Estimates for ideal, clean interfaces

LaMg2(110)/CdSnAs2(110) stack
functional: surrogate r2SCAN+rVV10
remark: this method failed a lab check: work of separation
work of interfacial separation: 2.13 J m⁻²

AgMg(110) bonded to FeB-type TiSi(001)
functional: surrogate r2SCAN+rVV10
remark: this method has passed no lab check, and failed one on pairs that react
work of separation (WoS): 1.9 J m⁻²

TlInS2(0001)/MgAl2Se4(0001) stack
functional: surrogate r2SCAN+rVV10
work of interfacial separation: 0.17 J m⁻²

Mo3Ga(100)/LaPb3(100) stack
functional: surrogate r2SCAN+rVV10
work of interfacial separation: 2.78 J m⁻²

YPt3(111)/MgPd(111) stack
functional: surrogate r2SCAN+rVV10
work of interfacial separation: 2.84 J m⁻²

MgAl2O4(110)/SrHfO3(001) stack
functional: surrogate r2SCAN+rVV10
work of interfacial separation: 2.84 J m⁻²

Fm-3m Pt(100) on Fm-3m Ag(111)
functional: surrogate r2SCAN+rVV10
work of interfacial separation: 3.13 J m⁻²

SrMoO4(001)/BaSrTi2O6(110) [perovskite (100)] stack
functional: surrogate r2SCAN+rVV10
work of interfacial separation: 1.25 J m⁻²

PdCoO2(0001)/CrB4(001) stack
functional: surrogate r2SCAN+rVV10
work of interfacial separation: 5.27 J m⁻²

Mo3Ga(100)/ferroelectric orthorhombic HfO2(110) stack
functional: surrogate r2SCAN+rVV10
remark: this method failed a lab check: work of separation
work of interfacial separation: 2.69 J m⁻²

Fd-3m HfMo2(110) on Fddd Sc2S3(001)
functional: surrogate r2SCAN+rVV10
remark: this method failed a lab check: work of separation
work of interfacial separation: 2.12 J m⁻²

PtCoO2(01-12)/Ti5Al2C3(0001) stack
functional: surrogate r2SCAN+rVV10
work of interfacial separation: 5.1 J m⁻²

P63/mmc Be(10-10) on I4/m Nb4N5(100)
functional: surrogate r2SCAN+rVV10
work of interfacial separation: 3.05 J m⁻²

VB(111)/As2Se3(010) stack
functional: surrogate r2SCAN+rVV10
remark: this method failed a lab check: work of separation
work of interfacial separation: 1.8 J m⁻²

YN(100)/Ca2GeO4(100) stack
functional: surrogate r2SCAN+rVV10
work of interfacial separation: 1.04 J m⁻²

Ir(110)/CaF2(111) stack
functional: surrogate r2SCAN+rVV10
remark: this method failed a lab check: work of separation
work of interfacial separation: 0.6 J m⁻²

Cu(100)/Ca2Ta2O7(100) stack
functional: surrogate r2SCAN+rVV10
remark: this method failed a lab check: work of separation
work of interfacial separation: 0.76 J m⁻²

bcc W(110)/TiAl3(001) stack
functional: surrogate r2SCAN+rVV10
work of interfacial separation: 5.29 J m⁻²

V6Si5(011)/TaS2(0001) stack
functional: surrogate r2SCAN+rVV10
work of interfacial separation: 1.67 J m⁻²

LaMg2(110)/GaSb(110) stack
functional: surrogate r2SCAN+rVV10
remark: this method failed a lab check: work of separation
work of interfacial separation: 1.89 J m⁻²

CuInSe2(101)/BaMg2P2(10-11) stack
functional: surrogate r2SCAN+rVV10
work of interfacial separation: 0.76 J m⁻²

Ta(110) bonded to Si3N4(10−10) (β-silicon nitride type)
functional: surrogate r2SCAN+rVV10
remark: this method failed its lab check
work of separation (WoS): 3.43 J m⁻²

bcc W(110)/LiZnN(100) stack
functional: surrogate r2SCAN+rVV10
remark: this method failed a lab check: work of separation
work of interfacial separation: 1.63 J m⁻²

Ge(110)/SrTa2O6(100) stack
functional: surrogate r2SCAN+rVV10
work of interfacial separation: 0.99 J m⁻²

I4/mmm Ba2ZrS4(001) on Pnma P2O5(100)
functional: surrogate r2SCAN+rVV10
work of interfacial separation: 0.31 J m⁻²

hexagonal ZnS(10-10)/Tm2O2S(0001) stack
functional: surrogate r2SCAN+rVV10
work of interfacial separation: 0.83 J m⁻²

NbAu2(10-10)/Ta2C(0001) stack
functional: surrogate r2SCAN+rVV10
work of interfacial separation: 5.18 J m⁻²

Pm-3m HoTl(110) on Cmcm ScSi(010)
functional: surrogate r2SCAN+rVV10
work of interfacial separation: 1.87 J m⁻²

Al(100)/LiTl(111) stack
functional: surrogate r2SCAN+rVV10
work of interfacial separation: 1.24 J m⁻²

AlTi4N3(0001)/K2O(111) stack
functional: surrogate r2SCAN+rVV10
remark: this method failed a lab check: work of separation
work of interfacial separation: 0.66 J m⁻²

ScGe2(021)/Rb2O(111) stack
functional: surrogate r2SCAN+rVV10
remark: this method failed a lab check: work of separation
work of interfacial separation: 0.57 J m⁻²

Mo2GaC(0001)/Ba4As2O(101) stack
functional: surrogate r2SCAN+rVV10
remark: this method failed a lab check: work of separation
work of interfacial separation: 1.72 J m⁻²